| Formula | Space group | Theory | Remark | Result |
|---|---|---|---|---|
| intermetallic U4Ga6PtAu6 | P-42m, no. 111 | ML-r²SCAN | - | electron-phonon resistivity at 300 K 105 uOhm cm |
| NbTe2 on a GaN(0001) substrate | - | ML-r2SCAN with HSE06 band edges | this method failed a lab check | Schottky barrier Φn 0.12 eV |